# Estimates from a network trained on simulations for real and hypothetical materials (not simulated directly)

We ran ML-r²SCAN+U on Sn$_2$MnCeO$_6$(110) (C2/c, No. 15) and found that its E$_{vac}$ − E$_{VBM}$ is 4.61 eV.
When the (21-30) surface of LiPF6·3H2O (P63mc) is calculated with ML-DFT-r2SCAN, the E$_{vac}$ − E$_{VBM}$ is 8.21 eV.